Values estimated by a neural network for materials that may not exist (not first-principles results):

* a-ZrO2 with a ZnCu metal gate: ML-r²SCAN (remark: a learned potential made the glass) rigid work of separation 0.97 J/m²